Estimated by a model fitted to DFT

SiC [P63mc], Sn_Si-V_Si pair carrying total charge +1, 4H by ML-estimated HSE06 → migration energy 6.81 eV
zinc-blende CdTe, S_Te + V_Te complex in the +2 charge state by ML-estimated r2SCAN → migration barrier 1.15 eV